Estimates for ideal, clean interfaces

{"compound": "cubic FeNi3(100) on top of rhombohedral Mo3Te4(10-11)", "method": "ML-predicted r2SCAN+rVV10", "W_sep [J/m2]": 2.08}
{"compound": "rhombohedral Ba3V2O8(01-15) on top of tetragonal Cu2ZnSiTe4(103)", "method": "ML-predicted r2SCAN+rVV10", "W_sep [J/m2]": 0.81}
{"compound": "P63/mmc Ti2AlN(0001) on R-3m Ba3As2O8(0001)", "method": "ML-predicted r2SCAN+rVV10", "remark": "this method failed a lab check: work of separation", "W_sep [J/m2]": 0.55}
{"compound": "hexagonal WC(11-20) on top of cubic Mo(110)", "method": "ML-predicted r2SCAN+rVV10", "W_sep [J/m2]": 5.44}
{"compound": "tetragonal ZrAl3(001) on top of tetragonal Cr5B3(001)", "method": "ML-predicted r2SCAN+rVV10", "W_sep [J/m2]": 5.29}
{"compound": "triclinic Ca2V2O7(001) on top of orthorhombic Ge2ON2(010)", "method": "ML-predicted r2SCAN+rVV10", "W_sep [J/m2]": 1.3}
{"compound": "cubic Cu(111) on top of cubic CdTe(110)", "method": "ML-predicted r2SCAN+rVV10", "remark": "this method failed a lab check: work of separation", "W_sep [J/m2]": 1.14}
{"compound": "interface between Pt(111) and K-terminated cubic perovskite-type KMgF3(001)", "method": "ML-predicted r2SCAN+rVV10", "remark": "this method failed a lab check: a work of adhesion's change between two substrates", "W_sep [J/m2]": 0.38}
{"compound": "tetragonal NiF2(100) on top of orthorhombic NaMgF3(001)", "method": "ML-predicted r2SCAN+rVV10", "W_sep [J/m2]": 1.36}
{"compound": "cubic HoRh(110) on top of cubic Au(100)", "method": "ML-predicted r2SCAN+rVV10", "W_sep [J/m2]": 2.94}
{"compound": "interface between Pt(111) and ZrO2(100) (polar orthorhombic hafnia type)", "method": "ML-predicted r2SCAN+rVV10", "remark": "this method failed a lab check: a work of adhesion's change between two substrates", "W_sep [J/m2]": 1.44}
{"compound": "orthorhombic TiB(101) on top of orthorhombic BaMgF4(010)", "method": "ML-predicted r2SCAN+rVV10", "remark": "this method failed a lab check: work of separation", "W_sep [J/m2]": 0.92}
{"compound": "P6/mmm YSi2(10-11) on Pnma LaFeO3(100)", "method": "ML-predicted r2SCAN+rVV10", "remark": "this method failed a lab check: work of separation", "W_sep [J/m2]": 1.41}
{"compound": "interface between Ni(001) and TaN-terminated ε-Fe2N-type Ta2N(11−21)", "method": "ML-predicted r2SCAN+rVV10", "remark": "this method has passed no lab check, and failed one on pairs that react", "W_sep [J/m2]": 4.82}
{"compound": "orthorhombic Cr3C(011) on top of cubic Nb3Ge(100)", "method": "ML-predicted r2SCAN+rVV10", "W_sep [J/m2]": 4.91}
{"compound": "Pm-3m LaPb3(100) on Pm-3m CsHgF3(100)", "method": "ML-predicted r2SCAN+rVV10", "remark": "this method failed a lab check: work of separation", "W_sep [J/m2]": 2.98}
{"compound": "hexagonal Ta2AlC(0001) on top of tetragonal Mo2N(101)", "method": "ML-predicted r2SCAN+rVV10", "W_sep [J/m2]": 5.12}
{"compound": "Fm-3m LaS(100) on Pm-3m CuAu3(111)", "method": "ML-predicted r2SCAN+rVV10", "W_sep [J/m2]": 1.94}
{"compound": "rhombohedral As(0001) on top of tetragonal HgI2(001)", "method": "ML-predicted r2SCAN+rVV10", "remark": "this method failed a lab check: work of separation", "W_sep [J/m2]": 0.23}
{"compound": "Fm-3m Al(111) on Fm-3m Ac(110)", "method": "ML-predicted r2SCAN+rVV10", "W_sep [J/m2]": 1.67}
{"compound": "cubic LiGa(110) on top of tetragonal Sn(100)", "method": "ML-predicted r2SCAN+rVV10", "W_sep [J/m2]": 1.06}
{"compound": "I4/m Ga2Te5(101) on I-42d CuAlSe2(110)", "method": "ML-predicted r2SCAN+rVV10", "W_sep [J/m2]": 0.79}
{"compound": "hexagonal YCu5(11-21) on top of cubic ErAs(100)", "method": "ML-predicted r2SCAN+rVV10", "W_sep [J/m2]": 1.99}
{"compound": "cubic TbMg(100) on top of cubic TbZn(100)", "method": "ML-predicted r2SCAN+rVV10", "W_sep [J/m2]": 2.37}